1. C9Cl9Br3 [P21]: ML-r2SCAN+rVV10 density of states effective mass of holes 8 m_0
2. LaMn(ReO3)2Cl [P-1]: ML-r2SCAN+U density of states effective mass of holes 10 m_0
3. NaIn2VF6 [R-3m]: ML-r2SCAN+U density of states effective mass of holes 12 m_0
4. Rb2Pt3LaS6 [Fmmm]: ML-r2SCAN density of states effective mass of holes 3.3 m_0
5. KCaI3 (potassium calcium iodide) [Cmcm]: ML-r2SCAN+rVV10 density of states effective mass of holes 2.2 m_0
6. Al2SeS2N2 [Pna21]: ML-r2SCAN density of states effective mass of holes 2.1 m_0
7. Cs2FeAuS4 [Fddd]: ML-r2SCAN+rVV10 density of states effective mass of holes 4 m_0
8. NpSc2Ti2In6Te6Se10 [Pc]: ML-r2SCAN+rVV10 density of states effective mass of holes 2.8 m_0
9. Rb2CdBr2Cl2 [Ama2]: ML-r2SCAN+rVV10 density of states effective mass of holes 5 m_0
10. Na3AlZn2Sb2O10 [C2/c]: ML-r2SCAN density of states effective mass of holes 6 m_0
11. Li2B12H12 [Fm-3]: ML-r2SCAN density of states effective mass of holes 16 m_0
12. NpPaIBrO4 [P4/m]: ML-r2SCAN+rVV10 density of states effective mass of holes 4 m_0
13. Y3Ga5O12 (yttrium gallium garnet) [Ia-3d]: ML-r2SCAN density of states effective mass of holes 11 m_0
14. YCaPO4 [Pnma]: ML-r2SCAN+U density of states effective mass of holes 4 m_0
15. Ba2DyO2SI [P21/m]: ML-r2SCAN+rVV10 density of states effective mass of holes 3.0 m_0
16. Be(NH3)2Br2 [Pnma]: ML-r2SCAN+rVV10 density of states effective mass of holes 4 m_0
17. Ca4Hf4Te9S3 [P2/c]: ML-r2SCAN density of states effective mass of holes 0.7 m_0
18. CdClBr [R-3m]: ML-r2SCAN+rVV10 density of states effective mass of holes 8 m_0
19. Rb2RaZnCdO4 [P4/nbm]: ML-r2SCAN density of states effective mass of holes 5 m_0
20. RaMn(PS4)2 [C2/m]: ML-r2SCAN+U density of states effective mass of holes 1.7 m_0
21. Na3Y2MoO6 [C2/m]: ML-r2SCAN+U density of states effective mass of holes 12 m_0
22. BiN2F3 [P21/m]: ML-r2SCAN+rVV10 density of states effective mass of holes 8 m_0
23. Sn6H5N2Cl [P-1]: ML-r2SCAN+rVV10 density of states effective mass of holes 1.6 m_0
24. KBaScPoO6 [F-43m]: ML-r2SCAN density of states effective mass of holes 8 m_0
25. Ba2PbO3(TeO3) [R3]: ML-r2SCAN density of states effective mass of holes 1.6 m_0
26. Ra2MgIrBr6 [I4/m]: ML-r2SCAN density of states effective mass of holes 6 m_0
27. K2YF5 [Pnma]: ML-r2SCAN density of states effective mass of holes 20 m_0
28. Na3SrCa2BiSb2 [Amm2]: ML-r2SCAN+rVV10 density of states effective mass of holes 0.6 m_0
29. Ag3NbS4 [Pmn21]: ML-r2SCAN density of states effective mass of holes 1.7 m_0
30. Ga32O47Se [C2]: ML-r2SCAN density of states effective mass of holes 11 m_0
31. C11H16O3 [C2221]: ML-r2SCAN+rVV10 density of states effective mass of holes 11 m_0
32. Ba4SbSe2Br [I4/mmm]: ML-r2SCAN+rVV10 density of states effective mass of holes 1.0 m_0